Surrogate-model predictions

With ML-predicted DFT-HSE06, we obtain for the Zr(Sr)–H(i) pair in tetragonal strontium titanate [I4/mcm] an association energy (neutral pair from neutral constituents, isolated defects minus complex) of 0.26 eV.
With ML-DFT-HSE06, we obtain for a vacancy of Hf next to interstitial Ni in HfO2 [Pca21] an association energy ((V(Hf)-Ni(i))^{••} from V(Hf)^{×} + Ni(i)^{••}, isolated defects minus complex) of 3.74 eV.
Calculations on Al on Si's site next to Te on O's site in Si2N2O [Cmc21] with surrogate DFT-HSE06 yield an association energy (p-type limit, EF = Ev, isolated defects minus complex) of 2.93 eV.
With surrogate DFT-HSE06, we obtain for Na on Mg's site next to Sr on Mg's site in MgO [Fm-3m] (remark: shallow levels aren't counted) a (+/0) charge transition level below the CBM of 6.18 eV.
Calculations on the H(i)–Li(i) pair in zinc-blende ZnS with ML-estimated DFT-HSE06 yield an association energy ((H(i)-Li(i))^{×} from H(i)′ + Li(i)^{•}, isolated defects minus complex) of 1.09 eV.
Calculations on In on Si's site next to Pd on Si's site in diamond cubic Si [Fd-3m] with surrogate DFT-HSE06 yield an association energy ((In(Si)-Pd(Si))^{×} from In(Si)′ + Pd(Si)^{•}, isolated defects minus complex) of 0.99 eV.
Calculations on Hf on B's site next to P on B's site in cubic BAs [F-43m] with surrogate DFT-HSE06 (remark: shallow levels aren't counted) yield a (3+/2+) charge transition level above the VBM of 0.5 eV.
Calculations on Cr interstitial migration in germanium dioxide [P42/mnm] (rutile, net charge 0) with ML-DFT-r2SCAN yield a migration barrier of 0.85 eV.